| crystal | space group | functional | remark | result |
|---|---|---|---|---|
| β-(InxGa1−x)2O3 (x = 0.25)–β-Ga2O3 heterointerface, strained to β-Ga2O3 (−201) | - | an ML model of a dielectric-dependent hybrid+SOC | this method failed a lab check | hole barrier from the first layer into the second 0.31 eV |
| (211) Ti3Zn2N surface | #213 | ML-GGA-PBEsol | - | surface energy 2.22 J/m2 |